Machine-learning estimates, not calculations

surrogate r2SCAN+rVV10 run on hexagonal BaAgP(11-20) deposited on cubic InAs(111)A finished: work of separation = 1.01 J/m²
surrogate r2SCAN+rVV10 run on tetragonal CuMnAs(100) deposited on cubic ScS(100) finished: work of separation = 1.27 J/m²